1. Hf(Ge2O5)(GeO4) in No. 9: ML-r2SCAN meta-GGA r²SCAN energy gap without spin-orbit interaction 3.30 eV
2. LiScP2O7 in No. 5: ML-r2SCAN meta-GGA r²SCAN energy gap without spin-orbit interaction 5.48 eV
3. Mg2BN2F in No. 148: ML-r2SCAN meta-GGA r²SCAN energy gap without spin-orbit interaction 3.73 eV
4. KVO3 in Pnma: ML-r2SCAN meta-GGA r²SCAN energy gap without spin-orbit interaction 3.47 eV
5. KZn4(SmO3)3 in P2: ML-r2SCAN meta-GGA (remark: 4f levels left out) r²SCAN energy gap without spin-orbit interaction 2.66 eV
6. Cs2BeF4 in No. 62: ML-r2SCAN meta-GGA r²SCAN energy gap without spin-orbit interaction 7.96 eV
7. C21H14BrFO2Te in No. 2: ML-r2SCAN meta-GGA r²SCAN energy gap without spin-orbit interaction 2.18 eV
8. LuTlH4IBr in No. 14: ML-r2SCAN meta-GGA r²SCAN energy gap without spin-orbit interaction 3.02 eV
9. RbBa2ReO6 in No. 14: ML-r2SCAN meta-GGA r²SCAN energy gap without spin-orbit interaction 2.57 eV
10. BaNa2O2 in No. 141: ML-r2SCAN meta-GGA r²SCAN energy gap without spin-orbit interaction 3.06 eV
11. Lu6AgSbPtCl16 in No. 143: ML-r2SCAN meta-GGA r²SCAN energy gap without spin-orbit interaction 1.63 eV
12. GaGe2Sb in No. 122: ML-r2SCAN meta-GGA r²SCAN energy gap without spin-orbit interaction 0.14 eV
13. Cs2MgSnS4 in C2: ML-r2SCAN meta-GGA r²SCAN energy gap without spin-orbit interaction 3.14 eV
14. Hg2ZnO3 in No. 4: ML-r2SCAN meta-GGA r²SCAN energy gap without spin-orbit interaction 0.95 eV
15. K2Sr6InBiO12 in No. 143: ML-r2SCAN meta-GGA r²SCAN energy gap without spin-orbit interaction 1.99 eV
16. CsAlS2 in No. 119: ML-r2SCAN meta-GGA r²SCAN energy gap without spin-orbit interaction 3.76 eV